Surrogate-model predictions

P42/mnm V8N(110)/Immm V3B4(001); ML-predicted r2SCAN+rVV10; ideal work of separation: 6.2 J m⁻²
P63/mmc technetium(10-11)/P6/mmm SrPd5(10-10); ML-predicted r2SCAN+rVV10; ideal work of separation: 4.2 J m⁻²
P-3m1 Sb2Te(0001)/Cmcm hafnium digermanide (021); ML-predicted r2SCAN+rVV10; ideal work of separation: 0.7 J m⁻²
Pm-3m TiRu(110) on Cmcm YSi(001); ML-predicted r2SCAN+rVV10; ideal work of separation: 3 J m⁻²
lithium oxide (110) (antifluorite type)–rhenium(0001) interface; ML-predicted r2SCAN+rVV10 (remark: this method failed a lab check: a work of adhesion's change between two substrates); ideal work of separation: 1.4 J m⁻²
P6/mmm tantalum diboride (0001)/P21212 Pd7Se4(110); ML-predicted r2SCAN+rVV10; ideal work of separation: 3.9 J m⁻²
Pmn21 silver thiophosphate (100)/P-3m1 magnesium iodide (0001); ML-predicted r2SCAN+rVV10; ideal work of separation: 0.2 J m⁻²
I4/mmm Mn2Au(103)/Fm-3m gold(100); ML-predicted r2SCAN+rVV10; ideal work of separation: 2.7 J m⁻²
I4/mcm Ta2Ni(110) on Pnnm Pd2B(101); ML-predicted r2SCAN+rVV10; ideal work of separation: 4.7 J m⁻²
P42/mnm molybdenum dioxide (100)/C2/c Bi2Se3O10(100); ML-predicted r2SCAN+rVV10 (remark: this method failed a lab check: work of separation); ideal work of separation: 0.5 J m⁻²
P-62m Pd2Si(11-21) on P21 Te2O5(001); ML-predicted r2SCAN+rVV10 (remark: this method failed a lab check: work of separation); ideal work of separation: 1.4 J m⁻²
Im-3m Ir3Ge7(100)/I4/mcm strontium disulfide (112); ML-predicted r2SCAN+rVV10 (remark: this method failed a lab check: work of separation); ideal work of separation: 1.1 J m⁻²
Im-3m V(110) on Pn-3m Ag2O(100); ML-predicted r2SCAN+rVV10 (remark: this method failed a lab check: work of separation); ideal work of separation: 5.6 J m⁻²
P63/mmc rhenium(0001)/Pnma palladium monogermanide (101); ML-predicted r2SCAN+rVV10; ideal work of separation: 3.6 J m⁻²
Aem2 Ta3S2(010) on Pm-3m PrHg(110); ML-predicted r2SCAN+rVV10; ideal work of separation: 1.4 J m⁻²
C2/c Cu6Sn5(001)/Pm-3m cesium bromide (110); ML-predicted r2SCAN+rVV10 (remark: this method failed a lab check: work of separation); ideal work of separation: 0.5 J m⁻²
P63/mmc cadmium(0001)/Pnma magnesium orthosilicate (100); ML-predicted r2SCAN+rVV10 (remark: this method failed a lab check: work of separation); ideal work of separation: 0.6 J m⁻²
Pt3Sn(111) on Si-ended Ti3SiC2(0001) (312 MAX structure); ML-predicted r2SCAN+rVV10 (remark: this method has passed no lab check, and failed one on pairs that react); ideal work of separation: 3.7 J m⁻²
P63/mmc terbium(10-10)/P4/mmm NbRu(101); ML-predicted r2SCAN+rVV10; ideal work of separation: 3.3 J m⁻²
Pm-3n niobium-tin(110)/R3c BiAlO3(11-20); ML-predicted r2SCAN+rVV10 (remark: this method failed a lab check: work of separation); ideal work of separation: 3.9 J m⁻²
I41/amd tin(101)/P4/mmm NbRu(101); ML-predicted r2SCAN+rVV10; ideal work of separation: 2.9 J m⁻²
P42/mnm Ti2N(111) on I4/m Nb5Se4(110); ML-predicted r2SCAN+rVV10; ideal work of separation: 2.5 J m⁻²
Fm-3m zirconium nitride (100)/Cmcm zirconium disilicide (001); ML-predicted r2SCAN+rVV10; ideal work of separation: 2 J m⁻²
I4/mmm hafnium dihydride (101)/P63/mmc tantalum disulfide (0001); ML-predicted r2SCAN+rVV10; ideal work of separation: 2.4 J m⁻²
Pnma Sr3SiO(100)/P-4m2 AlInAs2(100) [zincblende (110)]; ML-predicted r2SCAN+rVV10; ideal work of separation: 0.9 J m⁻²
P42/mnm Ti2N(210) on Cmcm NaAlF4(010); ML-predicted r2SCAN+rVV10 (remark: this method failed a lab check: work of separation); ideal work of separation: 0.3 J m⁻²
Imm2 Cu2SnTe3(101) on P-3m1 NiTe2(0001); ML-predicted r2SCAN+rVV10; ideal work of separation: 0.5 J m⁻²
P-43m copper tantalum sulfide (110)/P-4m2 AlGaAs2(112) [zincblende (110)]; ML-predicted r2SCAN+rVV10; ideal work of separation: 0.9 J m⁻²
C2/m Ga2O3(100) on I-42d MgSiAs2(101); ML-predicted r2SCAN+rVV10; ideal work of separation: 0.7 J m⁻²
R-3m PdCoO2(0001) on P63/mmc Ti3AlC2(0001); ML-predicted r2SCAN+rVV10; ideal work of separation: 7 J m⁻²
Pm-3m TbZn(110) on I41md TaAs(001); ML-predicted r2SCAN+rVV10; ideal work of separation: 3.3 J m⁻²
Pm-3m MgPd(110) on P63/mmc La(0001); ML-predicted r2SCAN+rVV10; ideal work of separation: 2.1 J m⁻²